Surrogate-model predictions

Within ML-estimated r2SCAN+rVV10, YMg(100) (Pm-3m) grown on ScSe(100) (Fm-3m) is found to have a work of separation of 1.7 J/m2.
Within ML-estimated r2SCAN+rVV10, Ca(100) (Fm-3m) grown on PdCoO<sub>2</sub>(0001) (R-3m) is found to have a work of separation of 4.9 J/m2.
NiGe(011) (Pnma) grown on NbRu(110) (P4/mmm) was studied in ML-estimated r2SCAN+rVV10, where its work of separation equals 3.65 J/m2.
W(110) (Im-3m) grown on NiSb(10-10) (P6<sub>3</sub>/mmc) was studied in ML-estimated r2SCAN+rVV10, where its work of separation equals 2.87 J/m2.
Within ML-estimated r2SCAN+rVV10, LaTaO<sub>4</sub>(001) (P2<sub>1</sub>/c) grown on NiF<sub>2</sub>(100) (P4<sub>2</sub>/mnm) is found to have a work of separation of 1.26 J/m2.
Within ML-estimated r2SCAN+rVV10, Imma BaAg2(121) on P63/mmc MoTe2(0001) (remark: this method failed a lab check: work of separation) is found to have a work of separation of 0.79 J/m2.
Within ML-estimated r2SCAN+rVV10, P63/mmc Zr(0001) on R3m GeTe(11-20) (remark: this method failed a lab check: work of separation) is found to have a work of separation of 2.58 J/m2.
Within ML-estimated r2SCAN+rVV10, ScAuSn(110) (F-43m) grown on CaBr<sub>2</sub>(100) (Pnnm) is found to have a work of separation of 0.63 J/m2.